KCr3W2O14H6 (R-3m) by ML-r2SCAN+U (remark: without LO-TO splitting) -> highest zone-center phonon frequency 3631 cm⁻¹
PtSn2 on c-BN(001) by ML-r2SCAN with HSE06 band edges (remark: this method failed a lab check) -> electron barrier 3.17 eV
amorphous germanium-tellurium-selenium-sulfur (22 at.% Ge, 11 at.% Te, 29 at.% Se and 38 at.% S) by ML-r2SCAN meta-GGA (remark: a learned potential made the glass) -> static dielectric constant 7.9
ThCu2Zn intermetallic (Fm-3m) by ML-r2SCAN meta-GGA -> predicted band gap 0.00 eV